Q: What does ML-r2SCAN give for YZrCu in Fmmm, #69?
A: The root-mean-square Fermi velocity is 2.7 ×10⁵ m/s.

Task: estimate the ML-r2SCAN result for Sr3Y2In3Ni3Bi4 in P4mm, #99.
Answer: E_form (SOC) -0.6 eV atom⁻¹

Task: estimate the ML-r2SCAN result for ThZr5C5 in C2/m.
Answer: net magnetization 0.00 Bohr magnetons per atom

Task: estimate the ML-r2SCAN+U result for Sr3MgMnO6 in R-3c, #167.
Answer: E_ZPE 60 meV atom⁻¹

Task: estimate the ML-r2SCAN result for Mg8PdN2 in Immm, #71.
Answer: universal anisotropy factor A_U 1.5

Q: What does ML-r2SCAN+U give for Sr3Ce2Ti5O10 in Immm, #71?
A: The ε_2^inter(0.5 eV) is 14.

Q: What does ML-r2SCAN give for Cu2IrO5 in Pnna, #52?
A: The absolute value of the spin polarization at E_F is 1 %.

Task: estimate the ML-r2SCAN shifted to the HSE06 gap result for CeAg2TeO6 in R-3, #148.
Answer: birefringence Δn at 589 nm 0.05